{"formula": "amorphous Bi52Ni26B22 oxide", "xc": "ML-r²SCAN+rVV10", "remark": "a learned potential made the glass", "Young's modulus of elasticity [GPa]": 52.1}
{"formula": "melt-quenched amorphous Se42In30Ge28", "xc": "ML-r²SCAN+rVV10", "remark": "a learned potential made the glass", "Young's modulus of elasticity [GPa]": 38.1}
{"formula": "melt-quenched amorphous SiO2-Ta2O5-ZrO2 (27.4 mol% Ta2O5 and 17.8 mol% ZrO2, balance SiO2)", "xc": "ML-r²SCAN+rVV10", "remark": "a learned potential made the glass", "Young's modulus of elasticity [GPa]": 76}
{"formula": "amorphous Si42Ca31Li14Ti13 oxide", "xc": "ML-r²SCAN+rVV10", "remark": "a learned potential made the glass", "Young's modulus of elasticity [GPa]": 73}